compound, method, remark, interfacial work of separation [J m⁻²]
rock salt-type TaN (001) with a Rh (111) overlayer, ML-r²SCAN+rVV10, this method failed a lab check, 4.30
Nb2O5 (111) with a Pt3Sn (111) overlayer, ML-r²SCAN+rVV10, this method failed a lab check, 0.85
Mo2N (100) with a Be (0001) overlayer, ML-r²SCAN+rVV10, this method failed a lab check, 3.28
LiYF4 (112) with a Pb (001) overlayer, ML-r²SCAN+rVV10, this method failed a lab check, 0.24
TaN-terminated ε-TaN-type TaN (11−21) with a CuPd (110) overlayer, ML-r²SCAN+rVV10, this method failed a lab check, 3.11
Y2SiO5 (001) with a Cu (001) overlayer, ML-r²SCAN+rVV10, this method failed a lab check, 1.00
W-terminated WC (0001) with a V (110) overlayer, ML-r²SCAN+rVV10, this method failed a lab check, 5.65
Hf-terminated SrHfO3 (010) with a Pb (111) overlayer, ML-r²SCAN+rVV10, this method failed a lab check, 0.59
TaN-terminated Ta2N (−12−11) with a CuPd (110) overlayer, ML-r²SCAN+rVV10, this method failed a lab check, 3.91
Cr(110) on ZrO2-ended BaZrO3(001) (cubic perovskite structure), ML-r²SCAN+rVV10, this method failed a lab check, 1.60
LaGaO3 (010) with an Os (0001) overlayer, ML-r²SCAN+rVV10, this method failed a lab check, 2.32
Pb-terminated PbTiO3 (100) with a Re (0001) overlayer, ML-r²SCAN+rVV10, this method failed a lab check, 1.08
Li(110) on HfSiO4(101) (zircon structure), ML-r²SCAN+rVV10, this method failed a lab check, 1.54
CuZn(110) on SnO2(110) (rutile structure), ML-r²SCAN+rVV10, this method failed a lab check, 1.53
Pt3Sn(111) on Pd2Si(10−11) (Fe2P structure), ML-r²SCAN+rVV10, this method failed a lab check, 2.76